# Properties predicted by machine learning for real and hypothetical materials (not calculations)

When the (001) face of ErPt₈P₂ [No. 12] is calculated with ML-r2SCAN meta-GGA, the adsorption energy of H by r2SCAN is -0.46 eV. We ran an ML model of the study of adsorption in HSE06 (starting from r2SCAN's structures) on the (001) face of Ir₃B [No. 62] and found that its adsorption energy of H by HSE06 is -0.77 eV. When the (001) face of Sc₇Mn₃Al₃Bi₆Pd₁₀ [No. 129] is calculated with an ML model of the study of adsorption in HSE06+D4 (starting from r2SCAN's structures), the adsorption energy of OH by HSE06+D4 is -0.36 eV. When the (123̄0) face of Ba₂GaAu [No. 176] is calculated with ML-RPBE, the adsorption energy of H by RPBE is -0.36 eV. When the (110) face of Hf₂Te₁₁ [No. 12] is calculated with an ML model of the study of adsorption in HSE06 (starting from r2SCAN's structures), the adsorption energy of O by HSE06 is 1.11 eV. We ran an ML model of the study of adsorption in HSE06+D4 (starting from r2SCAN+rVV10's structures) on the (010) face of Ba₈AgN₂ [No. 12] and found that its adsorption energy of O by HSE06+D4 is -2.33 eV. We ran ML-RPBE on the (01-13) surface of Pt2Ti5N4 [P-3m1] and found that its adsorption energy of H by RPBE is -0.45 eV. We ran ML-RPBE on the (011̄) face of Ac₃BeAlS₇ [No. 2] and found that its adsorption energy of Cl by RPBE is -0.18 eV.